# Surrogate-model predictions for real and hypothetical materials (not first-principles results)

[ML-r²SCAN+rVV10] Sr4TeO3 (P4/mmm), calculated at 300 K: isotopically pure lattice thermal conductivity = 4 W/(m K)
[ML-r²SCAN+rVV10] In27SbP26 (F-43m), calculated at 300 K: isotopically pure lattice thermal conductivity = 33 W/(m K)
[ML-r²SCAN] CaMnTe2 (P-3c1): mean lattice thermal conductivity with one isotope of each element at 300 K by the Boltzmann equation in r2SCAN = 2.0 W/(m K)
[ML-r²SCAN] C8H11N3O4 (C2/c), calculated at 300 K: isotopically pure lattice thermal conductivity = 1.6 W/(m K)
[ML-r²SCAN] AuSiAs (R3m), temperature: 300: mean lattice thermal conductivity with one isotope of each element at 300 K by the Boltzmann equation in r2SCAN = 16 W/(m K)
[ML-r²SCAN] KHoBeF6 (P2_1/m), calculated at 300 K: isotopically pure lattice thermal conductivity = 1.6 W/(m K)
[ML-r²SCAN] Sr2AmSbO6 (P2_1/c), calculated at 300 K: isotopically pure lattice thermal conductivity = 3.1 W/(m K)
[ML-r²SCAN+rVV10] AgTlInGaTe4 (I-4): mean lattice thermal conductivity with one isotope of each element at 300 K by the Boltzmann equation in r2SCAN = 0.4 W/(m K)
[ML-r²SCAN] Mg2AlGaO5 (P63/mmc), at 300 K: isotopically pure lattice thermal conductivity = 30 W/(m K)
[ML-r²SCAN] V2CrPb3O3F15 (Pbcm), at 300 K: isotopically pure lattice thermal conductivity = 0.8 W/(m K)
[ML-r²SCAN+U] MgSn2(SO4)2F2 (Cc), calculated at 300 K: isotopically pure lattice thermal conductivity = 0.8 W/(m K)
[ML-r²SCAN+rVV10] HgCd2S3 (P31m): mean lattice thermal conductivity with one isotope of each element at 300 K by the Boltzmann equation in r2SCAN = 1.5 W/(m K)
[ML-r²SCAN] CsSr2ZrAgSe5 (P2_1/c), calculated at 300 K: isotopically pure lattice thermal conductivity = 0.7 W/(m K)
[ML-r²SCAN] SbP3O9 (P2_1/c), calculated at 300 K: isotopically pure lattice thermal conductivity = 1.1 W/(m K)
[ML-r²SCAN] Zn3MoN4 (Pbca), temperature: 300: mean lattice thermal conductivity with one isotope of each element at 300 K by the Boltzmann equation in r2SCAN = 20 W/(m K)
[ML-r²SCAN+rVV10] AcTb3Sc4Se12 (P-4), temperature: 300: mean lattice thermal conductivity with one isotope of each element at 300 K by the Boltzmann equation in r2SCAN = 1.0 W/(m K)